Values estimated by a neural network for possibly hypothetical materials (not first-principles results)

Compound, Method, Remark, Formation energy E_f [eV per atom]
"glassy Ta–Mg–O–N (27.4 at.% Ta, 7.3 at.% Mg, 44.4 at.% O and 20.9 at.% N)", ML-DFT (r2SCAN), a learned potential made the glass, -2.21
"glassy La–Mg–O (25.3 at.% La, 18.3 at.% Mg and 56.3 at.% O)", ML-DFT (r2SCAN), a learned potential made the glass, -3.13
glassy GaAsTeS (atomic ratio Ga:As:Te:S = 31:3:41:25), ML-r2SCAN+D3, a learned potential made the glass, -0.34
amorphous Si57Y43 oxide, ML-DFT (r2SCAN), a learned potential made the glass, -3.30
"glassy Al–Si–Sr–Ti–O–N (18.1 at.% Al, 12.6 at.% Si, 7.1 at.% Sr, 4.2 at.% Ti, 38.3 at.% O and 19.7 at.% N)", ML-DFT (r2SCAN), a learned potential made the glass, -2.45
"glassy Si–Sc–O–N (34.3 at.% Si, 2.6 at.% Sc, 44.2 at.% O and 18.9 at.% N)", ML-DFT (r2SCAN), a learned potential made the glass, -2.30
amorphous La39Ti37As24 oxide, ML-DFT (r2SCAN), a learned potential made the glass, -3.04
"glassy Si–La–O–N (33.7 at.% Si, 4.2 at.% La, 39.1 at.% O and 23 at.% N)", ML-DFT (r2SCAN), a learned potential made the glass, -2.23
"glassy Si–Ta–Y–O–N (18.7 at.% Si, 13 at.% Ta, 1.7 at.% Y, 55.3 at.% O and 11.3 at.% N)", ML-DFT (r2SCAN), a learned potential made the glass, -2.59
glassy AlSiSeS (atomic ratio Al:Si:Se:S = 6:4:54:36), ML-r2SCAN+D3, a learned potential made the glass, -0.09
"glassy Si–La–Ta–O (21.3 at.% Si, 6 at.% La, 6 at.% Ta and 66.7 at.% O)", ML-DFT (r2SCAN), a learned potential made the glass, -3.07
glassy GeAsSe (atomic ratio Ge:As:Se = 8:46:46), ML-r2SCAN+D3, a learned potential made the glass, -0.02
"glassy Si–La–O (21.1 at.% Si, 14.7 at.% La and 64.2 at.% O)", ML-DFT (r2SCAN), a learned potential made the glass, -3.28
amorphous Ge30Si12S58, ML-r2SCAN+D3, a learned potential made the glass, -0.36
"glassy Si–Al–Sr–O–N (18 at.% Si, 15.2 at.% Al, 6.8 at.% Sr, 49.3 at.% O and 10.8 at.% N)", ML-DFT (r2SCAN), a learned potential made the glass, -2.72
"glassy Si–Al–Ti–O (20.4 at.% Si, 14.3 at.% Al, 1.1 at.% Ti and 64.3 at.% O)", ML-DFT (r2SCAN), a learned potential made the glass, -2.99